Ni3B on 6H-SiC(000-1) | ML-r²SCAN with HSE06 band edges (remark: this method failed a lab check) | barrier height ΦBn: 1.07 eV
PtSn on AlP (001) | ML-r²SCAN with HSE06 band edges (remark: this method failed a lab check) | barrier height ΦBn: 0.87 eV
RhIn on Si (110) | ML-r²SCAN with HSE06 band edges (remark: this method failed a lab check) | barrier height ΦBn: 0.64 eV
Er2Pt on AlGaN2(000-1) | ML-r²SCAN with HSE06 band edges (remark: this method failed a lab check; 4f levels left out) | barrier height ΦBn: 1.65 eV
ZrNi2Ga on GaN (10-10) | ML-r²SCAN with HSE06 band edges (remark: this method failed a lab check) | barrier height ΦBn: 0.87 eV
Zr2Ni on Ge(110) | ML-r²SCAN with HSE06 band edges (remark: this method failed a lab check) | barrier height ΦBn: 0.55 eV
BaGe6 on BP (001) | ML-r²SCAN with HSE06 band edges (remark: this method failed a lab check) | barrier height ΦBn: 1.08 eV
Nb6C5 on GaN (0001) | ML-r²SCAN with HSE06 band edges (remark: this method failed a lab check) | barrier height ΦBn: 1.25 eV